Formula	Symmetry	Theory	Highest polar longitudinal frequency [cm-1]
Y21Mg3Sb32P24	P-1, no. 2	ML-r²SCAN	337
TePb6S2O12	Pbam, no. 55	ML-r2SCAN+rVV10 and r2SCAN	1078
palladium selenate (PdSeO4)	C2/c, no. 15	ML-r2SCAN and HSE06	878
SrAg6H8	R-3, no. 148	ML-r²SCAN	1475
Mg2BVN4	I-42m, no. 121	ML-r²SCAN	1014
CsAg2Sn3F15	R3	ML-r²SCAN	623
Mn2AlBi3Se8	R-3m, no. 166	ML-r2SCAN and HSE06	288
KYSe2	R-3m	ML-r2SCAN+rVV10 and r2SCAN	236
Rb2LiErF6	Fm-3m, no. 225	ML-r²SCAN	493
Rb2NaErF6	Fm-3m, no. 225	ML-r²SCAN	496
Na3MnF7	I4/m, no. 87	ML-r2SCAN+U and HSE06	681
YMg3Bi3	R-3, no. 148	ML-r2SCAN and r2SCAN+rVV10	245
Rb2AgBiBr6	Fm-3m, no. 225	ML-r2SCAN+rVV10 and r2SCAN	192
La4W4Cl3O16F	P1	ML-r²SCAN	992
TiO(CO3)	Pbca, no. 61	ML-r2SCAN+rVV10 and r2SCAN	1749
Ac6OsO12	R-3, no. 148	ML-r²SCAN	620
Ti2Fe2AsRhO10	P-1, no. 2	ML-r2SCAN+U and HSE06	841
Ca2FeSi2O7	P-421m, no. 113	ML-r2SCAN+U and HSE06	1089
Ce3Au3Sb4	I-43d, no. 220	ML-r²SCAN	157
yttrium thiophosphate (YPS4)	P-1, no. 2	ML-r2SCAN and r2SCAN+rVV10	632
BeMg5Sb4	P-3m1, no. 164	ML-r2SCAN and r2SCAN+rVV10	393
BaAsSb	C2, no. 5	ML-r²SCAN	207
ScOS	I4/mmm	ML-r2SCAN and r2SCAN+rVV10	660
Li3BaHoO4	C2/m, no. 12	ML-r²SCAN	688
AsO(PO4)	Pnma, no. 62	ML-r²SCAN	1233
MgZnSe2	Pmc21	ML-r2SCAN+rVV10 and r2SCAN	336
K8Li9Ag3F20	C2/m	ML-r2SCAN+rVV10 and r2SCAN	569
Sn2OClF	Cmme, no. 67	ML-r²SCAN	545
Pr3TaO7	P-1	ML-r²SCAN	760
Li3ReO5	P3121, no. 152	ML-r²SCAN	938
ordered Mg0.5Cd0.5Te	P3m1, no. 156	ML-r2SCAN+rVV10 and r2SCAN	274
LiNdS2	R-3m, no. 166	ML-r2SCAN and r2SCAN+rVV10	351